Machine-learning estimates for materials that may not exist (not first-principles results)

When Si0.09375Ge0.90625/Si0.03125Ge0.96875 on Si0.1875Ge0.8125(001) is calculated with ML-HSE06 with spin–orbit coupling (remark: this method failed a lab check), the CBO (Si$_{0.03125}$Ge$_{0.96875}$ relative to Si$_{0.09375}$Ge$_{0.90625}$) is 0.0 eV.